| formula | symmetry | method | shear modulus [GPa] |
|---|---|---|---|
| Ca2GaZrO6 | C2/m | ML-DFT (r2SCAN) | 59 |
| rhombohedral HgMg$_3$Se$_3$S | R3m | ML-r2SCAN+rVV10 | 16.2 |
| orthorhombic Zn$_7$Ni$_5$Y | Imm2 | ML-DFT-PBEsol | 55 |
| Sc2HoP3 | C2/m | ML-DFT (r2SCAN) | 68 |
| monoclinic RuUP | P2$_1$/m | ML-DFT (r2SCAN) | 64 |
| hexagonal Be$_2$Ir$_3$La | P6/mmm | ML-DFT (r2SCAN) | 80 |
| rhombohedral Yb$_4$OCu$_6$ | R$\bar{3}$ | ML-DFT (r2SCAN) | 29.4 |
| MnV2O6 | C2/c | ML-r2SCAN+U | 23.8 |
| orthorhombic MgOsY | Amm2 | ML-DFT (r2SCAN) | 42.3 |
| La2Tb3Ga3Ir5Pt8 | P-4m2 | ML-DFT (r2SCAN) | 60 |
| monoclinic Rh$_4$Ni$_3$Y$_8$Se$_3$S$_6$ | P2/m | ML-r2SCAN+D4 | 44.6 |
| Sn4O(PO4)2 | P21/c | ML-DFT (r2SCAN) | 13.5 |
| Ca4Mg3Al | P4/mmm | ML-DFT (r2SCAN) | 18.2 |
| K6MgSn5Ge4O15 | P-1 | ML-DFT (r2SCAN) | 22.1 |
| tetragonal AuCu$_5$Tl$_2$ | I4/mmm | ML-DFT (r2SCAN) | 20.2 |
| orthorhombic Ga$_4$CuNiMg$_2$ | Amm2 | ML-DFT (r2SCAN) | 46.1 |
| NaAsO₂NH | R3̄, no. 148 | ML-DFT (r2SCAN) | 18.2 |
| KSi3As3 | I-4m2 | ML-r2SCAN+rVV10 | 20.0 |
| monoclinic RhNaSi$_2$O$_6$ | C2/c | ML-DFT (r2SCAN) | 75 |
| Ti2NiC3 | Pnma | ML-DFT (r2SCAN) | 157 |
| monoclinic Ni$_6$Mn$_3$U$_2$Ac$_2$Ge$_3$O$_{25}$ | C2/c | ML-r2SCAN+U | 68 |
| monoclinic PtPdNi$_7$VTa$_8$ | Pm | ML-DFT (LDA) | 80 |
| hexagonal Co$_6$AlNb$_7$Si$_2$C$_2$ | P$\bar{6}$ | ML-DFT-PBEsol | 113 |
| DyZrB4 | P6/mmm | ML-DFT (r2SCAN) | 206 |